Approximate values: calculated results with some random noise added.

For the Ge/Si(111) heterojunction with P on an interfacial Ge or Si site (at a coverage of 1.95 × 10¹⁴ atoms cm⁻²), we find the approximate r2SCAN segregation energy (from the interior of Si) to be 0.1 eV.
Here the electron barrier from the first layer into the second for the Si$_{1-x}$Ge$_{x}$ (x = 0.53125)/Si$_{1-x}$Ge$_{x}$ (x = 0.75) heterojunction on a (001) Si$_{0.25}$Ge$_{0.75}$ substrate is given by approximate HSE06 + spin-orbit coupling as about 0.33 eV.
The approximate r²SCAN with HSE06 band edges result for the hole barrier of 6H-SiC (0001) with a ScGa overlayer (remark: this method failed its lab check) is 1.8 eV.
Entry for the Li$_{Zn}$-H$_{i}$ complex in zinc-blende ZnSe (No. 216): approximate HSE06 binding energy (positive if they attract) (between neutral defects) = about 3.0 eV.
The predicted conduction band offset (Si0.5Ge0.5 less Si) for the heterojunction formed by Si$_{0.5}$Ge$_{0.5}$ on (110)-oriented Si (remark: the alloy is an ordered stand-in), using approximate HSE06, is 0.0 eV.
According to approximate r2SCAN, the binding energy (positive if they attract) (N_O(+2) + v_O(+2) → N_O–v_O(+4)) for the N$_{O}$-V$_{O}$ complex in rutile germanium dioxide (No. 136) (remark: N_O–v_O(+4) may not be converged) equals about -0.3 eV.
Approximate HSE06 + spin-orbit coupling | the AlAs$_{1-x}$P$_{x}$ (x = 0.625)/Al$_{x}$Ga$_{1-x}$P (x = 0.25) heterojunction on a (001) Al$_{0.1875}$Ga$_{0.8125}$P substrate | hole barrier from the first layer into the second | about -0.36 eV
If approximate r²SCAN+rVV10 with HSE06 band edges is used for Os (0001) on PbO (001), the resulting electron barrier is about 1.0 eV.
Using approximate HSE06, we find that the migration barrier (in all three dimensions) for interstitial Fe (Fe$_{i}$) diffusion in Si (silicon) (No. 227, diamond-cubic, net charge 0, unpaired electrons: 2) is 0.44 eV.
In the approximate r2SCAN description of Sn substituting for Al, Ga or In at the In$_{0.5}$Al$_{0.5}$P/In$_{0.5}$Ga$_{0.5}$P(001) interface (at a coverage of 0.78 × 10¹⁴ atoms cm⁻²), the segregation energy (from the interior of In0.5Ga0.5P) is about 0.06 eV.
Approximate HSE06 + spin-orbit coupling segregation energy from the bulk for Ga substituting for Si in plane 2 (site 1, 4 Si neighbors) at the a-Ti$_{0.33}$Si$_{0.67}$/Si interface, sample 2: about -0.74 eV.
Result for the Ni$_{3}$S$_{2}$ (10-11)/SrBi$_{2}$Ta$_{2}$O$_{9}$ (100) contact (remark: this method failed a lab check: a barrier's change between two metals on one substrate), approximate r²SCAN+rVV10 with HSE06 band edges level, electron barrier: about 0.72 eV.
Checked the approximate HSE06 metastable transition level below conduction band (+5/+4) for the Ga$_{Hf}$-N$_{O}$ complex in ordered Hf$_{0.5}$Zr$_{0.5}$O$_{2}$ (No. 7, ordered alloy phase) (remark: Ga_Hf–N_O(+4) has rearranged away from the named sites) and got 5.66 eV.
As for crystalline Al on amorphous ZrO2 (remark: a learned potential made the glass), the unrelaxed work of separation with approximate r2SCAN comes out at 2.35 J/m².
